## Nb3Mo5 (space group #229), (110) facet
ML-DFT-r2SCAN results
surface formation energy: 2.83 J/m2

## Hf2Mg5 (space group #63), (112) facet
ML-r²SCAN+rVV10 results
surface formation energy: 1.25 J/m2

## MgBe(SeO4)2 (space group #81), (112) facet
ML-DFT-r2SCAN results
surface formation energy: 0.50 J/m2

## LiCu3Zr2O6 (space group #12), (100) facet
ML-DFT-r2SCAN results
surface formation energy: 0.73 J/m2